Estimates for ideal, clean interfaces

a film of tetragonal FeNi (001) on sillenite Bi12GeO20 (100) was studied in ML-r²SCAN+rVV10 (remark: this method failed a lab check: work of separation), where its work of separation per unit area equals 1.75 J m⁻².

a film of rhombohedral CsICl2 (01-12) on orthorhombic Li2PdO2 (001) was studied in ML-r²SCAN+rVV10, where its work of separation per unit area equals 0.27 J m⁻².

Within ML-r²SCAN+rVV10, Fm-3m Au(111) on Pbcn W2C(111) is found to have a work of separation per unit area of 3.4 J m⁻².

Within ML-r²SCAN+rVV10, a film of orthorhombic Ti3B4 (001) on 413 MAX phase AlTi4N3 (0001) is found to have a work of separation per unit area of 3.54 J m⁻².